Estimates, from a fitted model

For each compound: ML-estimated second-order elastic constant C44 [GPa]; ML-estimated mean atomic volume [Å³/atom]; ML-estimated highest optical mode frequency [cm⁻¹]; ML-estimated bulk modulus [GPa]
OBr3: 5.4, 27.6, 649, 8.9
Er0.97Ho0.03: 27.9, 30.6, 134, 44.7
O1.909Y0.25Zr0.75: 78, 12.09, 764, 166
I5P: 6.8, 41.4, 364, 8.5
Fe2NiTe4: 31.1, 21.0, 244, 51
MoRh2: 138, 14.11, 241, 279
Sc2Ni2Pd: 43.6, 15.50, 286, 125
GePb2O4: 19.9, 17.07, 795, 36.2